Estimates from a network trained on simulations for possibly hypothetical materials (not simulated directly)

Task: estimate the ML-DFT-HSE06 result for melt-quenched amorphous germanium-silicon-antimony-selenium (19 at.% Ge, 7 at.% Si, 10 at.% Sb and 64 at.% Se) (remark: a learned potential made the glass).
Answer: estimated gap without tail states 2.32 eV

Task: estimate the ML-DFT-r2SCAN result for melt-quenched amorphous (Si<sub>0.76</sub>Ti<sub>0.24</sub>)O<sub>2</sub> (remark: a learned potential made the glass).
Answer: estimated gap with tail states 3.68 eV

Q: What does ML-r²SCAN+D3 give for melt-quenched amorphous gallium-tellurium-selenium (22 at.% Ga, 51 at.% Te and 27 at.% Se) (remark: a learned potential made the glass)?
A: The estimated gap without tail states is 1.05 eV.

Q: What does ML-r²SCAN+D3 give for melt-quenched amorphous gallium-silicon-tellurium-selenium (11 at.% Ga, 8 at.% Si, 49 at.% Te and 32 at.% Se) (remark: a learned potential made the glass)?
A: The estimated gap without tail states is 1.09 eV.

Task: estimate the ML-DFT-HSE06 result for amorphous Se15Si21S64 (remark: a learned potential made the glass).
Answer: estimated gap without tail states 3.29 eV

Task: estimate the ML-r²SCAN+D3 result for melt-quenched amorphous arsenic-antimony-selenium (15 at.% As, 7 at.% Sb and 78 at.% Se) (remark: a learned potential made the glass).
Answer: estimated gap without tail states 1.42 eV

Q: What does ML-r²SCAN+D3 give for amorphous Ga29Sb27Ge13Te16Se15 (remark: a learned potential made the glass)?
A: The estimated gap without tail states is 1.26 eV.

Task: estimate the ML-DFT-HSE06 result for melt-quenched amorphous Si<sub>19.3</sub>Sc<sub>11.6</sub>Ti<sub>7.7</sub>O<sub>41.8</sub>N<sub>19.7</sub> (remark: a learned potential made the glass).
Answer: estimated gap with tail states 3.31 eV

Task: estimate the ML-DFT-HSE06 result for amorphous Ta54Pd46 oxynitride with 34% N (remark: a learned potential made the glass).
Answer: estimated gap with tail states 2.93 eV

Q: What does ML-DFT-r2SCAN give for melt-quenched amorphous Mg-doped SiO<sub>2</sub> (13 cation % Mg) (remark: a learned potential made the glass)?
A: The estimated gap with tail states is 4.72 eV.

Q: What does ML-r²SCAN+D3 give for melt-quenched amorphous silicon-arsenic-selenium (54 at.% Si, 14 at.% As and 32 at.% Se) (remark: a learned potential made the glass)?
A: The estimated gap without tail states is 1.73 eV.

Q: What does ML-DFT-HSE06 give for amorphous As91Sr9 oxynitride with 22% N (remark: a learned potential made the glass)?
A: The estimated gap with tail states is 3.41 eV.

Task: estimate the ML-DFT-r2SCAN result for amorphous Si63Sr20Mg17 oxynitride with 14% N (remark: a learned potential made the glass).
Answer: estimated gap with tail states 3.67 eV

Task: estimate the ML-DFT-HSE06 result for melt-quenched amorphous Nb-Si-O (cation ratio Nb:Si = 51:49) (remark: a learned potential made the glass).
Answer: estimated gap with tail states 4.59 eV

Q: What does ML-DFT-r2SCAN give for melt-quenched amorphous Al-Te-Ti-Sc-O (cation ratio Al:Te:Ti:Sc = 59:21:16:4) (remark: a learned potential made the glass)?
A: The estimated gap with tail states is 2.90 eV.

Task: estimate the ML-DFT-HSE06 result for melt-quenched amorphous Ge<sub>36.38</sub>La<sub>0.74</sub>O<sub>40.87</sub>N<sub>22.01</sub> (remark: a learned potential made the glass).
Answer: estimated gap with tail states 3.38 eV

Q: What does ML-r²SCAN+D3 give for amorphous As22Ga61Se17 (remark: a learned potential made the glass)?
A: The estimated gap without tail states is 1.61 eV.

Q: What does ML-DFT-HSE06 give for melt-quenched amorphous germanium-arsenic-tellurium-selenium (15 at.% Ge, 15 at.% As, 36 at.% Te and 34 at.% Se) (remark: a learned potential made the glass)?
A: The estimated gap without tail states is 1.71 eV.

Q: What does ML-DFT-HSE06 give for melt-quenched amorphous Si-Al-Ta-O (cation ratio Si:Al:Ta = 58:28:14) (remark: a learned potential made the glass)?
A: The estimated gap with tail states is 5.10 eV.

Task: estimate the ML-DFT-HSE06 result for amorphous Sb20Se47Te33 (remark: a learned potential made the glass).
Answer: estimated gap without tail states 1.28 eV

Task: estimate the ML-DFT-HSE06 result for amorphous Si83Ti12Sc5 oxynitride with 10% N (remark: a learned potential made the glass).
Answer: estimated gap with tail states 3.80 eV

Task: estimate the ML-r²SCAN+D3 result for melt-quenched amorphous silicon-tellurium-selenium (38 at.% Si, 51 at.% Te and 11 at.% Se) (remark: a learned potential made the glass).
Answer: estimated gap without tail states 1.50 eV

Q: What does ML-r²SCAN+D3 give for amorphous Ge25Si23Se15S37 (remark: a learned potential made the glass)?
A: The estimated gap without tail states is 1.86 eV.

Q: What does ML-DFT-HSE06 give for melt-quenched amorphous Sr-Si-La-O (cation ratio Sr:Si:La = 35:34:31) (remark: a learned potential made the glass)?
A: The estimated gap with tail states is 5.21 eV.

Task: estimate the ML-r²SCAN+D3 result for melt-quenched amorphous gallium-arsenic-selenium (17 at.% Ga, 10 at.% As and 73 at.% Se) (remark: a learned potential made the glass).
Answer: estimated gap without tail states 1.37 eV

Task: estimate the ML-DFT-HSE06 result for amorphous Y46Si34Cr20 oxide (remark: a learned potential made the glass).
Answer: estimated gap with tail states 4.38 eV

Q: What does ML-DFT-r2SCAN give for melt-quenched amorphous Mg-Ta-Al-Si-O (cation ratio Mg:Ta:Al:Si = 60:16:12:12) (remark: a learned potential made the glass)?
A: The estimated gap with tail states is 4.03 eV.

Q: What does ML-DFT-HSE06 give for melt-quenched amorphous arsenic-tellurium-selenium (28 at.% As, 18 at.% Te and 54 at.% Se) (remark: a learned potential made the glass)?
A: The estimated gap without tail states is 1.85 eV.

Task: estimate the ML-DFT-HSE06 result for melt-quenched amorphous germanium-arsenic-antimony-selenium (12 at.% Ge, 10 at.% As, 22 at.% Sb and 56 at.% Se) (remark: a learned potential made the glass).
Answer: estimated gap without tail states 2.02 eV

Q: What does ML-DFT-HSE06 give for melt-quenched amorphous Si-Y-Ti-O (cation ratio Si:Y:Ti = 55:26:19) (remark: a learned potential made the glass)?
A: The estimated gap with tail states is 4.68 eV.

Task: estimate the ML-DFT-HSE06 result for melt-quenched amorphous arsenic-antimony-selenium (39 at.% As, 18 at.% Sb and 43 at.% Se) (remark: a learned potential made the glass).
Answer: estimated gap without tail states 1.83 eV

Task: estimate the ML-DFT-HSE06 result for amorphous Sb17Ge21Ga7Se44Te11 (remark: a learned potential made the glass).
Answer: estimated gap without tail states 1.75 eV